crystal	symmetry	case	method	surface energy [J/m2]
Ta8W	R-3, No. 148	(01-12) surface	ML-r2SCAN meta-GGA	2.85
Ba3Sr3Sb2N2	P63/mmc	(10-10) surface	ML-r²SCAN+rVV10	0.75
YC	Cmcm, No. 63	(1 1 0) surface	ML-r²SCAN+rVV10	1.65
NaMg2InSe4	I-42m	(103) surface	ML-r²SCAN+rVV10	0.63
Bi2SO5	Cc	(010) surface	ML-r²SCAN+rVV10	0.59
Y2CdS4	I-4m2, No. 119	(1 1 4) surface	ML-r2SCAN meta-GGA	0.69
ordered Ba1.875SrCa0.125As2	P1, No. 1	(0 1 -1) surface	ML-r2SCAN meta-GGA	0.54
Ga2Nb5C4	P-6m2, No. 187	(10-10) surface	ML-r2SCAN meta-GGA	2.03
K2P4O11	C2/m, No. 12	(4 0 -1) surface	ML-r2SCAN meta-GGA	0.30
Au2Al3	Cmcm, No. 63	(0 2 1) surface	ML-r²SCAN+rVV10	1.19
Rb2La2ZrGeSe8	P21, No. 4	(1 0 -2) surface	ML-r²SCAN+rVV10	0.42
CuMn5S8	Pnnm, No. 58	(1 0 0) surface	ML-r²SCAN+rVV10	0.63